KAlS2 (I4/mcm, No. 140) by ML-r2SCAN shifted to the HSE06 gap+SOC → refractive index at long wavelengths 2.00
Cs2RbNpSe4 (P2/m, No. 10) by ML-r2SCAN+rVV10 shifted to the HSE06 gap → refractive index at long wavelengths 2.43